Task: estimate the ML-HSE06 result for monoclinic PaSbO5 (C2/c).
Answer: static dielectric constant 16.3

Q: What does ML-r2SCAN give for KMoO2(NO3)3 (C2)?
A: The static dielectric constant is 5.14.

Q: What does ML-r²SCAN and r²SCAN+rVV10 give for tetragonal MnSn4Se5 (I4)?
A: The static dielectric constant is 116.

Q: What does ML-r2SCAN give for monoclinic BaHfRe2O7 (C2)?
A: The static dielectric constant is 19.8.

Task: estimate the ML-r²SCAN+U and HSE06 result for Zn2FeSbS6 (R3).
Answer: static dielectric constant 18.2

Q: What does ML-r2SCAN give for monoclinic Ac2CdSi3Ag2Te2S9 (C2)?
A: The static dielectric constant is 12.4.

Q: What does ML-r²SCAN and r²SCAN+rVV10 give for tetragonal Sr6PoSeS4 (P-4c2)?
A: The static dielectric constant is 11.2.

Q: What does ML-r²SCAN, with HSE06's ε∞ give for triclinic Zr15SnO32 (P1)?
A: The static dielectric constant is 21.4.